Estimates from a network trained on simulations for materials that may not exist.

| Formula | Symmetry | Method | Intensity of the strongest IR band [km/mol] |
|---|---|---|---|
| CdON₃H₆Br₃ | #15 | ML-r2SCAN+rVV10 and r2SCAN | 1363 |
| Hf2O5 | Pbcn | ML-r2SCAN | 1204 |
| Sc₂CdS₄ thiospinel | - | ML-r2SCAN+rVV10 and r2SCAN | 2624 |
| NaBH₄ | #137 | ML-r2SCAN | 755 |
| Cs₂CaZrCrO₇ | #1 | ML-r2SCAN | 1535 |
| Mg₆Ge₂Si | #71 | ML-r2SCAN | 1262 |
| Zn₂SnGeN₄ | #82 | ML-r2SCAN | 2396 |
| CsSi | #15 | ML-r2SCAN | 68 |
| ZnInAgMoPbF₁₂ | #2 | ML-r2SCAN+U and HSE06 | 734 |
| Sr2InO3F | P4/nmm | ML-r2SCAN | 987 |
| C₁₂H₂₄TeNaO₆ | #148 | ML-r2SCAN+rVV10 and r2SCAN | 1461 |
| Mo₂Nb₂O₁₁ | #205 | ML-r2SCAN+rVV10 and r2SCAN | 13139 |